Learned estimates of DFT results for known or invented materials.

crystal  space group  functional  E_f [eV/atom]
ZnMnLa2C  P4/mmm  ML-DFT-r2SCAN  -0.24
Ga2SiO5  P42/mnm  ML-DFT-r2SCAN  -2.35
CaYNi2In4  Amm2  ML-DFT-r2SCAN  -0.48
Ti4SiP  P4/mcc  ML-r²SCAN+rVV10  -0.96